Properties predicted by machine learning for possibly hypothetical materials (not first-principles results)

We ran ML-r2SCAN meta-GGA on Cs4CaCr3I12 [Im-3] and found that its r2SCAN gap without the coupling is 0.6 eV.
When calcium aluminum tin oxide (CaAl₂Sn₂O₈) [P3̄] is calculated with ML-r2SCAN meta-GGA, the refractive index is 1.7.
We ran ML-r2SCAN meta-GGA on Ca₃Se₄Al₄ [I4̄3m] and found that its reflectance (450 nm) is 30 %.
When AuCuMn₂Rb₆S₉Br₁₈ [P1̄] is calculated with ML-HSE06 hybrid DFT, the predicted least direct gap with spin-orbit coupling is 1.6 eV.
We ran ML-r2SCAN+rVV10 on ErKP₄O₁₂ [P2₁] and found that its zero point energy is 95 meV/atom.
We ran ML-HSE06+D3 on lead iridium oxide (PbIrO₃) [R3̄] and found that its predicted least direct gap is 1.3 eV.
We ran ML-r2SCAN meta-GGA on lanthanum platinum hafnium nitride (LaPtHfN) [C2/m] and found that its unscreened plasma energy of free electrons is 3.2 eV.
We ran ML-r2SCAN meta-GGA on Ba₂AuIn₃ intermetallic [Fmmm] and found that its interband ε2 (5 eV) is 5.0.